Estimates for ideal, clean interfaces

compound	method	remark	work of separation [J/m²]
cubic HfRu(100) on top of rhombohedral BiI3(0001)	surrogate r2SCAN+rVV10	this method failed a lab check: work of separation	1.74
Pb(111) on Nb2O5(110) (B-type pentoxide structure)	surrogate r2SCAN+rVV10	this method failed a lab check: a work of adhesion's change between two substrates	0.52
η′-Cu6Sn5(001) on top of fcc Rh(100)	surrogate r2SCAN+rVV10	-	3.71
I4/mcm Nb5Ge3(110) on Cmcm BaPd(111)	surrogate r2SCAN+rVV10	-	2.19